# Output of a DFT surrogate for known or invented materials (not first-principles results)

When CaNiGe2Sn (I4mm) is calculated with ML-DFT (r2SCAN), the shear modulus is 29.3 GPa.